amorphous Si57Hf43 oxide by ML-DFT (r2SCAN) (remark: a learned potential made the glass) => static dielectric constant 8.0
non-crystalline tantalum germanium lead titanium oxide (Ta0.58Ge0.22Pb0.15Ti0.05O2.14) by ML-DFT (r2SCAN) (remark: a learned potential made the glass) => static dielectric constant 16.4
amorphous Hf42Zr41Sc17 oxynitride with 15% N by ML-DFT (r2SCAN) (remark: a learned potential made the glass) => static dielectric constant 23.3
non-crystalline zinc indium zirconium oxide (Zn0.52In0.39Zr0.09O1.285) by ML-DFT (r2SCAN) (remark: a learned potential made the glass) => static dielectric constant 15.7